{"compound": "trigonal W3MoO6S2", "space_group": "#156", "method": "ML-r²SCAN+rVV10", "average phonon frequency [cm^-1]": 375}
{"compound": "monoclinic lithium iridium oxide (Li2Ir2O5)", "space_group": "#14", "method": "ML-r²SCAN+rVV10", "average phonon frequency [cm^-1]": 374}
{"compound": "monoclinic iron manganese oxide (FeMnO2)", "space_group": "#12", "method": "ML-r²SCAN+U", "average phonon frequency [cm^-1]": 293}
{"compound": "Ba2Ca3Mg5O10", "space_group": "R-3m", "method": "ML-r²SCAN", "average phonon frequency [cm^-1]": 309}
{"compound": "monoclinic intermetallic YGa", "space_group": "#12", "method": "ML-r²SCAN", "average phonon frequency [cm^-1]": 133}
{"compound": "monoclinic sodium titanium tin oxide (Na14Ti2Sn8O27)", "space_group": "#15", "method": "ML-r²SCAN", "average phonon frequency [cm^-1]": 328}
{"compound": "Pd3Au8In", "space_group": "P3m1", "method": "ML-r²SCAN", "average phonon frequency [cm^-1]": 93}
{"compound": "trigonal MnGeTe3", "space_group": "#162", "method": "ML-r²SCAN+rVV10", "average phonon frequency [cm^-1]": 123}
{"compound": "rhombohedral lanthanum bismuth oxide (LaBiO3)", "space_group": "#167", "method": "ML-r²SCAN+U", "average phonon frequency [cm^-1]": 234}
{"compound": "tetragonal CsDyMgSc2ZnTe7", "space_group": "#107", "method": "ML-r²SCAN+rVV10", "average phonon frequency [cm^-1]": 115}
{"compound": "TaCoSe5", "space_group": "Cmcm", "method": "ML-r²SCAN+rVV10", "average phonon frequency [cm^-1]": 166}
{"compound": "rhombohedral intermetallic Ca2CoIr17Pt3", "space_group": "#148", "method": "ML-r²SCAN", "average phonon frequency [cm^-1]": 139}
{"compound": "BaCaZnS3", "space_group": "Pnma", "method": "ML-r²SCAN+rVV10", "average phonon frequency [cm^-1]": 180}
{"compound": "monoclinic K4Ba4TeSe3F4", "space_group": "#15", "method": "ML-r²SCAN+rVV10", "average phonon frequency [cm^-1]": 131}
{"compound": "triclinic Ni5(SeO3)4Cl2", "space_group": "#2", "method": "ML-r²SCAN+U", "average phonon frequency [cm^-1]": 342}
{"compound": "rhombohedral copper zinc oxide (Cu2ZnO4)", "space_group": "#160", "method": "ML-r²SCAN", "average phonon frequency [cm^-1]": 343}
{"compound": "orthorhombic AlSi3C3N", "space_group": "#31", "method": "ML-r²SCAN", "average phonon frequency [cm^-1]": 589}
{"compound": "Tl2CuGe2Te6As", "space_group": "P-1", "method": "ML-r²SCAN", "average phonon frequency [cm^-1]": 103}
{"compound": "monoclinic yttrium bismuth fluoride (YBiF7)", "space_group": "#11", "method": "ML-r²SCAN", "average phonon frequency [cm^-1]": 239}
{"compound": "hexagonal yttrium manganese gallium sulfide (Y3MnGaS7)", "space_group": "#173", "method": "ML-r²SCAN", "average phonon frequency [cm^-1]": 201}
{"compound": "orthorhombic CdB4O7", "space_group": "#63", "method": "ML-r²SCAN+U", "average phonon frequency [cm^-1]": 644}
{"compound": "cubic double perovskite Sr2MgMoO6", "method": "ML-r²SCAN", "average phonon frequency [cm^-1]": 333}
{"compound": "rhombohedral intermetallic Ir3Sc8", "space_group": "#148", "method": "ML-r²SCAN", "average phonon frequency [cm^-1]": 162}
{"compound": "BaSe2F10", "space_group": "C2/c", "method": "ML-r²SCAN+rVV10", "average phonon frequency [cm^-1]": 276}
{"compound": "cubic Al8As7N", "space_group": "#216", "method": "ML-r²SCAN", "average phonon frequency [cm^-1]": 261}
{"compound": "monoclinic CaBiO2Br", "space_group": "#11", "method": "ML-r²SCAN", "average phonon frequency [cm^-1]": 236}
{"compound": "tetragonal francium potassium tantalum telluride (FrK2TaTe4)", "space_group": "#121", "method": "ML-r²SCAN", "average phonon frequency [cm^-1]": 90}
{"compound": "tetragonal iron palladium antimonide (FePdSb)", "space_group": "#129", "method": "ML-r²SCAN", "average phonon frequency [cm^-1]": 134}
{"compound": "hexagonal intermetallic HfPt2", "space_group": "#191", "method": "ML-r²SCAN", "average phonon frequency [cm^-1]": 108}
{"compound": "tetragonal rubidium barium vanadium oxide (Rb2BaV2O7)", "space_group": "#139", "method": "ML-r²SCAN", "average phonon frequency [cm^-1]": 313}
{"compound": "rhombohedral Sc2CS", "space_group": "#166", "method": "ML-r²SCAN", "average phonon frequency [cm^-1]": 306}
{"compound": "triclinic SrFe2(As2O7)2", "space_group": "#2", "method": "ML-r²SCAN+U", "average phonon frequency [cm^-1]": 401}